Properties predicted by machine learning for materials that may not exist:

ML-r²SCAN shifted to the HSE06 gap gives BaPr$_{2}$ZnO$_{5}$ in I4/mcm a direct absorption coefficient at 589 nm of 0 per μm.
ML-r2SCAN predicts that Hf12Co3Cu7Pd in P-6m2 has a reflectivity (650 nm) of 56 %.
ML-r²SCAN+U predicts that Mn$_{2}$VSbO$_{6}$ in P2$_{1}$/c has a phonon free energy F$_{ph}$(200 K) of 55 meV per atom.
ML-r²SCAN+rVV10 and r²SCAN gives InGaAlSb$_{3}$ in Imm2 a valence-band Fröhlich constant of 0.09.
ML-r2SCAN predicts that NbZnGaGe in I-4m2 has a worst-axis ρ$_{0λ}$ of 37 ×10⁻¹⁶ Ω m².
ML-r2SCAN predicts that Ra$_{4}$In$_{6}$Ge$_{7}$PbO$_{29}$ in Iba2 has a R (below E$_{g}$) of 0.10.
ML-r2SCAN predicts that MnBaInSbO$_{6}$ in F$\bar{4}$3m has a ΔH$_{f}$ (incl. SOC) of -2.2 eV/atom.
ML-r²SCAN+rVV10 predicts that Y3ZrSi4 in Cmmm has a maximum plasma frequency of 3.5 eV.
ML-r²SCAN with HSE06 band edges predicts that H in an interstitial position in yttrium orthovanadate (YVO$_{4}$) in I4$_{1}$/a (defect formation energy minimized over growth conditions) (remark: further charges may be stable) has an energy of formation for net charge 0 with the electron chemical potential at the VBM of 1.1 eV.
ML-r2SCAN gives K$_{2}$WO$_{2}$Se$_{2}$ in P2$_{1}$ a r2SCAN E$_{g}$ w/o SOC of 2.5 eV.
ML-r2SCAN predicts that La$_{4}$Si$_{2}$P in C2/m has an elastic stiffness C33 of 90 GPa.
ML-PBEsol gives TaV33P3H6N19 in R3m a DOS at the Fermi level of 0.52 per eV per atom.
ML-r²SCAN+rVV10 predicts that the Pd(111)–Ta$_{2}$O$_{5}$(110) (B-type pentoxide structure) interface (remark: this method failed a lab check) has a work of adhesion (limited to the metal's work of cohesion) of 1.2 J m-2.
ML-r2SCAN predicts that the (101) surface of Sm2MoO6 in I-42m (remark: 4f levels left out) has a predicted E$_{g}$(surface) of 3.7 eV.
ML-HSE06 predicts that Cu$_{4}$W$_{3}$MoO$_{16}$ in Cmm2 has a n$_{max}$ − n$_{min}$ of 0.23.
ML-r²SCAN+rVV10 gives Sr$_{2}$PdPt$_{3}$Bi$_{4}$ in P$\bar{4}$m2 a predicted E$_{g}$^SOC of 0.0 eV.